Surrogate-model predictions

[surrogate HSE06] baddeleyite-type HfO2, nearest-neighbor H(i)–I(O) pair (remark: shallow levels aren't counted): (0/-2) level relative to the valence band maximum = 5.26 eV
[ML-predicted HSE06] bixbyite In2O3 (Ia-3), Ga on In's site next to interstitial vanadium (V, which isn't a vacancy) (remark: shallow levels aren't counted): (+3/+2) level relative to the valence band maximum = 2.05 eV
[ML-HSE06] monoclinic ZrO2 (P21/c, No. 14), nearest-neighbor Cl(i)–Lu(Zr) pair (remark: shallow levels aren't counted): (+1/0) level relative to the valence band maximum = 0.75 eV